formula; symmetry; case; method; remark; result
H3 Mn1 Pt1 S6; C2, monoclinic; -; ML-r²SCAN; -; electron effective mass m* 1.64 m₀
K4 Rb2 S4 Se2 U1; P21/c, monoclinic; -; ML-r2SCAN+rVV10; -; hole mass 4.6 m₀
Au1 Cs1 Ge1 S4; P1, triclinic; -; ML-r2SCAN+rVV10; without LO-TO splitting; ω_max(Γ) 441 cm⁻¹
NbS3; P-1; Sc on S's site; ML-HSE; further charges may be stable; donor level (+/0) above E_v 0.69 eV
Ba4Pd2Ag5; P-3m1; (11-20) surface; ML-r²SCAN; -; surface energy σ 0.57 J m-2
Cmcm CrB(111) on P63mc AlN(10-10); -; -; ML-r2SCAN+rVV10 with HSE06 band edges; this method failed a lab check; n-type barrier height 2.71 eV
Sr0.5Ba0.5ZrO3/KNbO3 heterojunction, (001) orientation, at the in-plane lattice constant of SrHfO3; -; -; an ML model of a dielectric-dependent hybrid with spin–orbit coupling; this method failed a lab check; conduction band step from Ba0.5Sr0.5ZrO3 to KNbO3 -2.21 eV
ZrOs2–diamond(100) interface; -; -; ML-r²SCAN; -; interfacial energy 3.69 J m-2
Au2 Hf4 Ru8 Ti5 Zn1; Immm, orthorhombic; -; ML-r²SCAN; -; estimated VBM–CBM gap 0.00 eV
Cu1 Fe1 Pt3 Te1; I41md, tetragonal; -; ML-r²SCAN; -; K_0 138 GPa
Ga1 O6 P1 Sn1(110) surface; P42nm, tetragonal; -; ML-r²SCAN; -; VBM depth below vacuum 7.70 eV
Bi6 La17 O36 Tm1; P1, triclinic; O self-interstitial, defect formation energy minimized over growth conditions; ML-r2SCAN with HSE06 band edges; further charges may be stable; midgap formation energy -0.52 eV
Al2 Pt2 Sc1 Sn2; R-3m, rhombohedral; -; ML-r²SCAN; -; estimated VBM–CBM gap 0.00 eV
LaMg6Ge2; C2/m; -; ML-GGA-PBEsol; -; estimated VBM–CBM gap 0.00 eV
glassy aluminum tantalum oxide (Ta/(Al+Ta) = 0.42); -; -; an ML model of a learned potential; -; specific mass 5.20 g/cm³
La3InS6; P21212; -; ML-HSE; -; ε_∞ 6.67
ZrInCu; I41/amd; (001) surface; an ML model of the study of adsorption in HSE06 (starting from r2SCAN's structures); -; N adsorption energy (HSE06) -1.05 eV
B1 Hg4 Te16 Tl7; I-4, tetragonal; -; ML-r2SCAN+rVV10; -; E_f -0.13 eV/atom
LiBiO2(OH)2; Pm; -; ML-r2SCAN+rVV10, without spin-orbit coupling, over all directions; -; electron effective mass m* 0.47 m₀
As2 Ca1 Fe1 O8 Sr1; P-1, triclinic; -; ML-r2SCAN+U and HSE06; -; static ε_r 9.9
Pt2 Si4 Zr13; Ibam, orthorhombic; -; ML-GGA-PBEsol; -; K_0 134 GPa
As(01-12)/monolayer α-In2Se3 (octahedral In down) contact; -; -; ML-r2SCAN+rVV10; -; unrelaxed W_sep 0.35 J m-2
Al0.4375Ga0.5625As/AlAs on GaP(110); -; -; ML-HSE06 with spin–orbit coupling; this method failed a lab check; valence band step from AlAs to Al0.4375Ga0.5625As 0.36 eV
S2 Se2 Ti3 Zr3; P-3m1, trigonal; -; ML-rev-vdW-DF2; -; E_f -1.27 eV/atom
glassy Se-Si (28 at.% Si, balance Se); -; -; ML-r2SCAN+D3; a learned potential made the glass; per-atom formation energy -0.33 eV/atom
Ga0.1875In0.8125As/AlSb0.3125As0.6875 heterojunction, (001) orientation, at the in-plane lattice constant of GaAs; -; -; ML-HSE06 with spin–orbit coupling; this method failed a lab check; conduction band step from In0.8125Ga0.1875As to AlAs0.6875Sb0.3125 0.65 eV
C24H28Y2O26(001) surface; P-1, triclinic; from the bulk band edges; ML-r2SCAN+rVV10; -; VBM depth below vacuum 6.09 eV
Ga2 Mn19 Nb9 Sn3; F-43m, cubic; -; ML-r²SCAN; -; E_f -0.06 eV/atom
orthorhombic PtGeSe(010)/orthorhombic Sr3Sn2O7(100) stack; -; -; ML-r2SCAN+rVV10 with HSE06 band edges; -; valence band step from Sr3Sn2O7 to PtGeSe 0.71 eV
Sn-doped Ti at 700 K; -; -; ML-r²SCAN; -; grain-boundary segregation free energy ΔG_seg -0.23 eV
Ge2 Mn1 Ti1; Pmc21, orthorhombic; -; ML-r²SCAN; -; E_f -0.34 eV/atom
CaPMnO3; P-1; -; ML-r²SCAN; -; K_0 79 GPa